Surrogate-model predictions

[ML-HSE06] HfO2 (space group Pca21), In_Hf-Mg_Hf pair (remark: shallow levels aren't counted): transition level above valence band (0/-1) = 1.02 eV